Neural-network predictions for known or invented materials.

ML-r²SCAN+rVV10 with HSE06 band edges run on Rb3SmSb2 in Ibam, #72, point defect H_i, under the most favorable growth conditions for the defect (remark: further charges may be stable) finished: E_form (E_F at midgap) = 0.99 eV
ML-HSE06 run on K3Ta12O31 in Pm, #6 finished: predicted band gap = 0.06 eV